## TaNi6Ti (P4/mmm)
ML-r²SCAN results
Curie Weiss temperature: 11 K

## trigonal Co2AlSi2(01-11) on hexagonal MoTe2(0001)
ML-r2SCAN+rVV10 with HSE06 band edges results
remark: this method failed a lab check
hole barrier: 0.79 eV